crystal, space group, method, remark, result
orthorhombic Ca2YMg11In8Rh, Pmn2_1, ML-r2SCAN, -, interband ε2 (1.5 eV) 33.6
monoclinic Ti3Sn5S12, Pm, ML-r2SCAN+rVV10 shifted to the HSE06 gap, -, refractive index at 589 nm 3.81
monoclinic Ga7Ni7SnPt17, P2_1/m, ML-r2SCAN, -, highest plasma frequency 3.48 eV
hexagonal Al3CoPd4Pt5Se, P-6, ML-r2SCAN, -, hydrostatic bulk modulus 181 GPa
hexagonal BaNi3Sn2, P6_3/mmc, ML-r2SCAN, -, highest plasma frequency 4.88 eV
tetragonal Sc4Pt5Zn, P4/mmm, ML-r2SCAN, -, sunlight absorbed by an opaque piece 35.3 %
orthorhombic Sr3As8Te3, Pmn2_1, ML-r2SCAN+rVV10, -, distance to the next valence band 0.002 eV
orthorhombic La5Y2, Ibam, ML-r2SCAN, -, colour CIELAB (L*) 85.2
tetragonal Cu5Sn2, I4_1/amd, ML-r2SCAN, -, elastic constant (C44) 44.6 GPa
Os(0001) bonded to Co2Si-structured Ni2Si(101), -, ML-r2SCAN+rVV10, this method failed a lab check, contact angle 74 degrees
"GdTaO4(010) (P2/c) covered by Li3NbO4(110) (I-43m), fit 2", -, ML-r2SCAN+rVV10, -, interface dipole -0.76 eV
orthorhombic AgPbRhO4, Imma, ML-r2SCAN shifted to the HSE06 gap, -, onset of direct absorption at 1 per μm 1.39 eV
monoclinic AsAgO2, P2_1/m, ML-r2SCAN shifted to the HSE06 gap, -, direct absorption at 589 nm 0.0 per μm
Ti4TaN3, P63/mmc, ML-r2SCAN, -, mean phonon frequency 359 cm-1
Pm-3m YAg(110) on P6/mmm LaCu2(0001), -, ML-r2SCAN+rVV10, -, contact potential -1.05 eV
tetragonal YCuPdGa2, I-4m2, ML-r2SCAN, -, reflectance (633 nm) 72.4 %
rhombohedral Ta8Ti9V3Ni3Ru, R-3m, ML-r2SCAN, -, absorption of a small sphere in water (400 to 700 nm) 11.5 μm²/μm³
tetragonal Ba2Rh4GaSi3, P-4m2, ML-r2SCAN, -, Debye temperature 296 K
orthorhombic TiMoH2S2, Pmc2_1, ML-r2SCAN+rVV10, -, states at Fermi level 0.151 per eV per atom
Ba2In3PaSe6, C2/m, ML-r2SCAN+rVV10 shifted to the HSE06 gap, -, efficiency of an ideal solar cell 0.5 μm thick by direct absorption 17.7 %
monoclinic Au2MoO4, C2/c, ML-r2SCAN and HSE06, -, refractive index 2.43
LaY5Fe4, Cmc21, ML-r2SCAN, -, colour CIELAB (L*) 78.0
tetragonal ScSnTaO6, P4_2nm, ML-r2SCAN, -, largest longitudinal g 7 mV m/N
tetragonal Gd2Y4Sn3O2, I4/mmm, ML-r2SCAN, -, spin polarisation of current 20 %